Formula & Symmetry & Case & Functional & Remark & Result \\
\hline
In$_{0.4375}$Al$_{0.5625}$As$_{0.4375}$Sb$_{0.5625}$/Ga$_{0.875}$In$_{0.125}$As heterostructure, (001) orientation, at the in-plane lattice constant of GaSb & - & - & ML-HSE06 + SOC & this method failed a lab check & ΔE$_c$ (second layer relative to the first layer) -0.86 eV \\
tetragonal MnMgSrBaO$_5$ & I4/mcm, #140 & - & ML-r2SCAN+U & - & bulk modulus B$_0$ 127 GPa \\
orthorhombic InAg$_6$Te$_{14}$Au$_3$ & Cmmm, #65 & - & ML-r2SCAN+rVV10 & - & predicted E$_{gap}$ 0.00 eV \\
tetragonal Al$_3$CuP$_2$Se$_2$ & P$\bar{4}$m2, #115 & (1 1 4)-oriented surface, from the bulk band edges & ML-HSE06 & - & ionization energy 5.71 eV \\
orthorhombic InGeSi & Cmcm, #63 & - & ML-r2SCAN & - & enthalpy of formation 0.10 eV per atom \\
tetragonal Ni$_4$LaAs$_2$ & P4$_2$/mnm, #136 & - & ML-r2SCAN & - & shear modulus 59 GPa \\
1L PtTe$_2$/VS$_2$ interface & - & - & ML-r2SCAN+rVV10 & - & work of separation without relaxation 0.34 J m⁻² \\
cubic Ga$_{12}$MgCaGe$_2$Sb$_{16}$ & F$\bar{4}$3m, #216 & - & ML-r2SCAN & - & bulk modulus B$_0$ 47.2 GPa \\
Li2Mg3F8 & R-3m & - & ML-r2SCAN & - & enthalpy of formation -3.57 eV per atom \\
orthorhombic Ti$_2$Ni$_3$O$_7$ & Cmc2$_1$, #36 & - & ML-r2SCAN & - & static dielectric constant ε$_0$ 33.1 \\
triclinic Ac$_2$Ge$_2$O$_7$ & P$\bar{1}$, #2 & - & ML-HSE06 & - & predicted E$_{gap}$ 5.29 eV \\
cubic ScAuSn(110) grown on hexagonal NaO(10$\bar{1}$0) & - & - & ML-r2SCAN+rVV10 with HSE06 band edges & - & ΔE$_v$ (film relative to the substrate) 3.08 eV \\
amorphous Zn8Se92 & - & - & ML-r2SCAN+rVV10 & a learned potential made the glass & gravimetric density 4.28 g cm⁻³ \\
fcc Al(111)/hexagonal MnTe(10$\bar{1}$2) Schottky contact & - & - & ML-r2SCAN+rVV10 with HSE06 band edges & this method failed a lab check & electron barrier height 0.67 eV \\
orthorhombic Hf$_5$PdNi$_6$ & Immm, #71 & - & ML-r2SCAN & - & ω$_p$ 3.58 eV \\
Gd2SiO5 & C2/c & (20-1) surface, from the bulk band edges & ML-HSE06 & - & ionization energy 7.34 eV \\
orthorhombic Ba$_2$Sb$_2$O$_7$ & Imma, #74 & (1 1 0)-oriented surface & ML-r2SCAN+rVV10 & - & surface energy per unit area 1.22 J m⁻² \\
RbUCu4Ag3S6 & P-1 & - & ML-TASK & - & predicted E$_{gap}$ 0.65 eV \\
Ca(111) on Ta2O5(100) (B-type pentoxide structure) & - & - & ML-r2SCAN+rVV10 with HSE06 band edges & - & electron barrier height 0.46 eV \\
Pt5Sr & C2/m & (100) surface & ML-r2SCAN & - & surface energy per unit area 1.49 J m⁻² \\
monoclinic Ga$_2$Ba$_7$Sb$_3$P$_3$ & P2$_1$/c, #14 & calculated at 300 K & ML-r2SCAN & - & κ$_L$ (isotopically pure) 0.89 W/m-K \\
melt-quenched amorphous Ta$_{0.73}$Ti$_{0.2}$Si$_{0.07}$O$_{2.365}$ & - & - & ML-r2SCAN & a learned potential made the glass & ε$_s$ 18.7 \\
monoclinic Sn$_2$Zn$_6$Na$_2$Te$_6$S$_3$ & P2$_1$, #4 & - & ML-r2SCAN+rVV10 & - & static dielectric constant ε$_0$ 15.2 \\
melt-quenched amorphous Hf$_{0.47}$Y$_{0.29}$Al$_{0.24}$O$_{1.735}$ & - & - & ML-r2SCAN+rVV10 & a learned potential made the glass & gravimetric density 7.01 g cm⁻³ \\
Pb in Ru at 900 K & - & - & ML-r2SCAN & - & free energy of solute segregation to grain boundaries -0.99 eV \\
interface between GdB$_2$ and AlGaAs$_2$(110) & - & - & ML-r2SCAN & - & areal energy density of the interface 0.25 J m⁻² \\
Rh$_3$Cr deposited on Al$_2$O$_3$, with 4.5 O/nm² at the interface & - & - & ML-r2SCAN & a learned potential made the glass & ideal work of separation with unrelaxed surfaces 1.81 J m⁻² \\
cubic InAs(110) covered by cubic TaIr$_3$(111) & - & - & ML-r2SCAN+rVV10 & this method failed a lab check & work of separation per unit area 2.44 J m⁻² \\
AlSb$_{0.25}$P$_{0.75}$/Al$_{0.8125}$In$_{0.1875}$P heterostructure, (001) orientation, at the in-plane lattice constant of GaAs & - & - & ML-HSE06 + SOC & this method failed a lab check & ΔE$_v$ (first layer relative to the second layer) 0.54 eV \\
tetragonal InCd$_2$AgSe$_4$ & I$\bar{4}$2m, #121 & zinc substituting for indium (ZnIn), Δμ at the growth limit of lowest defect ΔH$_f$ & ML-r2SCAN+rVV10 with HSE06 band edges & further charges may be stable & defect formation energy E^f for a mid-gap Fermi level 0.55 eV \\
trigonal TaAu$_3$Se$_4$ & P31m, #157 & tantalum antisite on the gold site (TaAu) & ML-HSE06 & further charges may be stable & trap level E$_t$ − E$_v$ (1+/0) 0.67 eV \\
1L BiOI/Ta(100) interface & - & - & ML-r2SCAN+rVV10 & - & work of separation without relaxation 1.09 J m⁻² \\